# Surrogate-model predictions

* Ge3As2Te6 (space group R-3m): ML-r²SCAN and r²SCAN+rVV10 high-frequency dielectric constant ε∞ 32
* Bi4Sb2O9 (space group Aem2), Bi on Sb's site: ML-DD-RSH-CAM (remark: further charges may be stable) ε(0/1−) − Ev 2.8 eV
* CrMgY2O6 (space group P-1, triclinic): ML-r²SCAN+U bulk modulus 169 GPa
* Ca2Au7Pd3 (space group P2/m), (110) surface: ML-r²SCAN specific surface energy 1.0 J m⁻²
* C2H10AlN (space group P21/c, monoclinic): ML-r²SCAN+rVV10 mh 5 m0
* glassy silicon gallium tungsten oxide (Si0.68Ga0.21W0.11O2.005): ML-r²SCAN+rVV10 (remark: a learned potential made the glass) density 3.1 g/cm3
* MgAc2SiN4 (space group P3121, trigonal), N_i center: ML-r²SCAN with HSE06 band edges (remark: further charges may be stable) ε(1+/0) − Ev 1.0 eV
* CaAsP (space group C2): ML-r²SCAN+rVV10 shear modulus μ 33 GPa